Estimated by a model fitted to DFT

compound & symmetry & system & theory & remark & (−3/−1) defect level above the top of the valence band [eV] \\
\hline
o-hafnium oxide & Pca2_1 & missing oxygen atom next to nitrogen in an interstitial position & ML-predicted HSE06 & shallow levels aren't counted & 5.54 \\